At the ML-r2SCAN level, 50HfO2–45.8ZrO2–4.2Al2O3 glass (mol%) (remark: a learned potential made the glass) shows a static relative permittivity of 20.5.

According to ML-r2SCAN, amorphous As21Se47Te32 (remark: a learned potential made the glass) has a static relative permittivity of 18.8.

At the ML-r2SCAN level, 48.4TeO2–19.9B2O3–27.3ZnO–4.3La2O3 glass (mol%) (remark: a learned potential made the glass) shows a static relative permittivity of 13.4.

According to ML-r2SCAN, amorphous Sn68Si24Sb8 oxide (remark: a learned potential made the glass) has a static relative permittivity of 11.7.

At the ML-r2SCAN level, B45N45H10 glass (2.849 g/cc) (remark: a learned potential made the glass) shows a static relative permittivity of 7.9.

At the ML-r2SCAN level, 50.6ZrO2–37.1SrO–12.4Na2O glass (mol%) (remark: a learned potential made the glass) shows a static relative permittivity of 15.8.

At the ML-r2SCAN level, As9Ge6Se74Te11 glass (remark: a learned potential made the glass) shows a static relative permittivity of 11.4.

At the ML-r2SCAN level, amorphous Sb26In22Te31S21 (remark: a learned potential made the glass) shows a static relative permittivity of 33.4.